Surrogate-model predictions

formula & space group & system & theory & remark & result \\
\hline
zinc-blende GaAs & F-43m & complex of W at a site normally held by Ga and one Si atom in place of a host As atom at nearest-neighbour separation & ML-predicted HSE06 & shallow levels aren't counted & ε(+2/+1) referenced to the valence band edge 0.52 eV \\
Hf0.5Zr0.5O2 in hafnia's polar orthorhombic form, with Hf and Zr in alternate (001) planes & - & nearest-neighbor pair of an extra, interstitial Zr atom and interstitial O & ML-HSE06 & shallow levels aren't counted & transition level above valence band (0/-1) 4.67 eV \\
rutile GeO2 & - & nearest-neighbor pair of a Be interstitial and a V_O vacancy & ML-estimated HSE06 & shallow levels aren't counted & transition level above valence band (+2/0) 3.6 eV \\
4H-SiC & - & nearest-neighbour configuration of one Pd atom in place of a host C atom and Cl substituting for C & surrogate HSE06 & shallow levels aren't counted & position of the +1/0 level above the VBM 2.5 eV \\
alpha-Al2O3 & - & As at an O site paired with Sc at an Al site & ML-predicted HSE06 & shallow levels aren't counted & -1/-3 level, VBM-referenced 7.99 eV \\
cubic Y2O3 & Ia-3 & single Sr atom replacing Y next to a single Cd atom replacing Y & ML-predicted HSE06 & shallow levels aren't counted & transition level for 0/-1 relative to the VBM 1.16 eV \\
cuprite (Cu2O) & - & Ga_O substitution paired with a hydrogen interstitial & surrogate HSE06 & shallow levels aren't counted & transition level above valence band (+2/0) 0.82 eV \\
rutile SnO2 & - & S_O-Zn_Sn complex & estimated HSE06 & shallow levels aren't counted & transition level for 0/-2 relative to the VBM 2.26 eV \\
wurtzite AlN & - & complex of Be at an Al site and substitutional Cd on the Al sublattice & estimated HSE06 & shallow levels aren't counted & ε(0/-1) referenced to the valence band edge 0.9 eV \\
c-Si & - & Se on Si's site next to interstitial Na & surrogate HSE06 & shallow levels aren't counted & transition level above valence band (+1/0) 1.06 eV \\
β-Ga2O3 & - & tungsten in place of one gallium atom next to a gallium atom at an interstitial site & surrogate HSE06 & shallow levels aren't counted & transition level for 0/-1 relative to the VBM 4.11 eV \\
baddeleyite (ZrO2) & - & Sr_Zr-Li_i complex & estimated HSE06 & shallow levels aren't counted & +1/-1 level relative to the VBM 1.16 eV \\